Ir (Fm-3m), dilute V solute by ML-r2SCAN → solution energy relative to the elemental solute -2.01 eV